Machine-learning estimates, not calculations

Task: estimate the ML-HSE06 result for a nearest-neighbor Cr_i–Y_Ga pair in β-gallia.
Answer: binding energy (Fermi level at the conduction band minimum, energy cost of separating the pair) 0.19 eV

Q: What does ML-predicted HSE06 give for a nearest-neighbor N_i–N_O pair in α-quartz silicon dioxide?
A: The binding energy (Fermi level at the valence band maximum, energy cost of separating the pair) is 1.46 eV.

Task: estimate the ML-predicted HSE06 result for a nearest-neighbor Mo_Zr–La_Zr pair in monoclinic zirconium oxide [P21/c].
Answer: binding energy (neutral defects, energy cost of separating the pair) 2.9 eV

Task: estimate the estimated HSE06 result for a nearest-neighbor Y_Hf–As_O pair in monoclinic ordered Hf0.5Zr0.5O2 [Pc] (ordered alloy).
Answer: binding energy (As_O (q = +7) + Y_Hf (q = -1) → (As_O-Y_Hf) (q = +6), energy cost of separating the pair) 1.42 eV

Q: What does surrogate HSE06 give for a nearest-neighbor Te_O–B_Si pair in sinoite (disilicon dinitride oxide)?
A: The binding energy (neutral defects, energy cost of separating the pair) is 2.49 eV.

Task: estimate the estimated HSE06 result for a nearest-neighbor V_Sn–Zr_Sn pair in cassiterite (stannic oxide).
Answer: binding energy (Fermi level in the middle of the gap, energy cost of separating the pair) 1.12 eV

Q: What does surrogate HSE06 give for a nearest-neighbor P_Ga–Nb_Ga pair in wurtzite gallium(III) nitride [P63mc]?
A: The binding energy (Fermi level at the valence band maximum, energy cost of separating the pair) is -1.58 eV.

Task: estimate the estimated HSE06 result for a nearest-neighbor Zn_Al–Ge_Al pair in θ-aluminium oxide.
Answer: binding energy (Ge_Al (q = -1) + Zn_Al (q = -1) → (Ge_Al-Zn_Al) (q = -2), energy cost of separating the pair) -0.35 eV

Task: estimate the ML-predicted HSE06 result for a nearest-neighbor C_i–Au_Si pair in 4H-silicon carbide.
Answer: binding energy (Au_Si (q = -2) + C_i (q = 0) → (Au_Si-C_i) (q = -2), energy cost of separating the pair) 2.03 eV

Q: What does ML-HSE06 give for a nearest-neighbor Sn_Al–Cd_Al pair in rhombohedral perovskite lanthanum aluminum oxide?
A: The binding energy (Cd_Al (q = -1) + Sn_Al (q = 0) → (Cd_Al-Sn_Al) (q = -1), energy cost of separating the pair) is 0.05 eV.

Task: estimate the estimated HSE06 result for a nearest-neighbor Fe_i–V_Sc pair in cubic scandium(III) oxide [Ia-3].
Answer: binding energy (V_Sc (q = -3) + Fe_i (q = +3) → (V_Sc-Fe_i) (q = 0), energy cost of separating the pair) 4.68 eV

Q: What does ML-estimated HSE06 give for a nearest-neighbor Ta_Si–Mg_Si pair in zircon (ZrSiO4)?
A: The binding energy (Mg_Si (q = +1) + Ta_Si (q = +1) → (Mg_Si-Ta_Si) (q = +2), energy cost of separating the pair) is 0.07 eV.

Task: estimate the estimated HSE06 result for a nearest-neighbor Cu_i–As_S pair in 2H-molybdenum(IV) sulfide [P63/mmc].
Answer: binding energy (As_S (q = -1) + Cu_i (q = +1) → (As_S-Cu_i) (q = 0), energy cost of separating the pair) 0.75 eV

Q: What does ML-estimated HSE06 give for a nearest-neighbor N_i–Y_Hf pair in monoclinic hafnium dioxide?
A: The binding energy (Y_Hf (q = -1) + N_i (q = +1) → (Y_Hf-N_i) (q = 0), energy cost of separating the pair) is 0.56 eV.

Q: What does surrogate HSE06 give for C on S's site next to Lu on Zn's site in zinc-blende ZnS [F-43m]?
A: The binding energy (C_S (q = -1) + Lu_Zn (q = +1) → (C_S-Lu_Zn) (q = 0), energy cost of separating the pair) is 1.04 eV.

Q: What does ML-predicted HSE06 give for As on N's site next to Ta on Al's site in wurtzite AlN [P63mc]?
A: The binding energy (As_N (q = 0) + Ta_Al (q = +1) → (As_N-Ta_Al) (q = +1), energy cost of separating the pair) is 0.59 eV.

Q: What does estimated HSE06 give for Al on Ti's site next to Zr on Ti's site in anatase TiO2 [I41/amd]?
A: The binding energy (neutral defects, energy cost of separating the pair) is 0.03 eV.

Q: What does ML-estimated HSE06 give for a nearest-neighbor O_N–In_Si pair in beta-silicon nitride?
A: The binding energy (Fermi level in the middle of the gap, energy cost of separating the pair) is 1.43 eV.

Task: estimate the ML-HSE06 result for a nearest-neighbor Co_i–Ti_Ge pair in quartz-type germanium oxide.
Answer: binding energy (Ti_Ge (q = 0) + Co_i (q = +2) → (Ti_Ge-Co_i) (q = +2), energy cost of separating the pair) 0.18 eV

Task: estimate the ML-estimated HSE06 result for C on O's site next to Sr on Y's site in cubic Y2O3 [Ia-3].
Answer: binding energy (C_O (q = 0) + Sr_Y (q = -1) → (C_O-Sr_Y) (q = -1), energy cost of separating the pair) 0.23 eV

Q: What does ML-predicted HSE06 give for a nearest-neighbor N_i–Be_i pair in cubic cerium(IV) oxide?
A: The binding energy (Be_i (q = +2) + N_i (q = +2) → (Be_i-N_i) (q = +4), energy cost of separating the pair) is -0.14 eV.

Task: estimate the ML-estimated HSE06 result for a nearest-neighbor C_i–B_Sn pair in alpha-stannous oxide.
Answer: binding energy (neutral defects, energy cost of separating the pair) 2.33 eV

Task: estimate the ML-predicted HSE06 result for Al on In's site next to Te on O's site in bixbyite In2O3 [Ia-3].
Answer: binding energy (neutral defects, energy cost of separating the pair) 0.62 eV

Q: What does ML-HSE06 give for Sn on La's site next to W on La's site in hexagonal La2O3 [P-3m1]?
A: The binding energy (Sn_La (q = -1) + W_La (q = -3) → (Sn_La-W_La) (q = -4), energy cost of separating the pair) is 0.49 eV.

Q: What does ML-estimated HSE06 give for As on In's site next to Ti on In's site in CuAu-I ordered InGaAs2 [P-4m2] (an ordered alloy)?
A: The binding energy (Fermi level at the valence band maximum, energy cost of separating the pair) is -0.47 eV.

Q: What does estimated HSE06 give for the complex formed by vanadium at an interstitial site and rhenium on the zinc site in B4 zinc(II) oxide?
A: The binding energy (Re_Zn (q = +1) + vanadium_i (q = +1) → (Re_Zn-vanadium_i) (q = +2), energy cost of separating the pair) is 0.08 eV.

Task: estimate the ML-HSE06 result for a nearest-neighbor F_i–Zn_Mg pair in B1 magnesia.
Answer: binding energy (Fermi level in the middle of the gap, energy cost of separating the pair) 0.19 eV

Task: estimate the surrogate HSE06 result for a nearest-neighbor F_O–As_Si pair in tetragonal HfSiO4 (hafnium orthosilicate) [I41/amd].
Answer: binding energy (As_Si (q = -3) + F_O (q = -1) → (As_Si-F_O) (q = -4), energy cost of separating the pair) 0.91 eV

Task: estimate the ML-predicted HSE06 result for a nearest-neighbor Cu_i–C_i pair in diamond cubic silicon.
Answer: binding energy (C_i (q = 0) + Cu_i (q = +1) → (C_i-Cu_i) (q = +1), energy cost of separating the pair) 0.81 eV

Task: estimate the estimated HSE06 result for a nearest-neighbor S_As–Hf_Al pair in cubic aluminum arsenide.
Answer: binding energy (neutral defects, energy cost of separating the pair) 0.62 eV